1. Ca4TmTe5 (space group R-3m, #166): ML-r²SCAN+rVV10 formation enthalpy -1.8 eV/atom